Estimates from a network trained on simulations (not first-principles results):

- cubic FeSi(110) deposited on rock-salt MgO(100): ML-r2SCAN+rVV10 with HSE06 band edges valence band offset ΔEv (positive if lower in MgO) 2.5 eV
- tetragonal CsAgO(110) deposited on SnSe(100) (Pnma): ML-r2SCAN+rVV10 with HSE06 band edges valence band offset ΔEv (positive if lower in SnSe) -0.8 eV
- tetragonal AgTcO4(001) deposited on cubic SnTe(111): ML-r2SCAN+rVV10 with HSE06 band edges valence band offset ΔEv (positive if lower in SnTe) -2.7 eV
- Immm Na2PtO2(001) on Pnma SrHfO3(101): ML-r2SCAN+rVV10 with HSE06 band edges valence band offset ΔEv (positive if lower in SrHfO3) 1.6 eV
- tetragonal MgAs4(100) deposited on cubic Rb2PtCl6(111): ML-r2SCAN+rVV10 with HSE06 band edges valence band offset ΔEv (positive if lower in Rb2PtCl6) 2.1 eV
- aragonite-type LaBO3(011) deposited on rhombohedral Ga2O3(01-12): ML-r2SCAN+rVV10 with HSE06 band edges valence band offset ΔEv (positive if lower in Ga2O3) 0.1 eV
- orthorhombic Ge2ON2(110) deposited on rhombohedral KNdTe2(10-14): ML-r2SCAN+rVV10 with HSE06 band edges (remark: 4f levels left out) valence band offset ΔEv (positive if lower in KNdTe2) -2.2 eV
- tetragonal SnO2(101) deposited on cubic BaTe(100): ML-r2SCAN+rVV10 with HSE06 band edges valence band offset ΔEv (positive if lower in BaTe) -2.2 eV
- zinc-blende BeTe(110) deposited on trigonal TiS2(0001): ML-r2SCAN+rVV10 with HSE06 band edges valence band offset ΔEv (positive if lower in TiS2) 0.1 eV
- orthorhombic CaCl2(110) deposited on monoclinic HfZrO4(001) [ferroelectric hafnia (100)]: ML-r2SCAN+rVV10 with HSE06 band edges valence band offset ΔEv (positive if lower in HfZrO4) 0.4 eV
- tetragonal CsN3(112) deposited on hexagonal MgTe(11-20): ML-r2SCAN+rVV10 with HSE06 band edges valence band offset ΔEv (positive if lower in MgTe) -1.6 eV
- monoclinic NdSe2(100) deposited on cubic Mg2Sn(111), fit 3: ML-r2SCAN+rVV10 with HSE06 band edges (remark: 4f levels left out) valence band offset ΔEv (positive if lower in Mg2Sn) -1.0 eV